Estimated by a model fitted to DFT

Within estimated HSE, the arsenic–lithium complex (As_C–Li_C) in 4H-SiC is found to have a binding energy (positive if they attract) (between neutral defects) of 2.61 eV. Within surrogate HSE, the hafnium–lutetium complex (Hf_W–Lu_W) in 2H-WS₂ (P6₃/mmc, No. 194) (remark: shallow levels aren't counted) is found to have a transition level above valence band (-2/-3) of 1.15 eV.